Cr10Ge3Te2Pt45 (P4/mmm) was studied in ML-r2SCAN, where its total DOS at the Fermi energy calculated with SOC equals 1.0 per eV per atom.

A Ge-on-As substitution in MgIn2SnAs4 (I-42m) was studied in ML-r²SCAN+rVV10, against HSE06's band edges, where its deepest defect transition level, from the nearer of the VBM and CBM equals 0.29 eV.

K13BiH6Se14 (Pma2) was studied in ML-r²SCAN+rVV10 and r²SCAN, where its maximum thickness-shear electromechanical coupling coefficient k² equals 1 %.

Within ML-HSE06, ZnNiGa4O8 (R3m) is found to have an index of refraction of 1.9.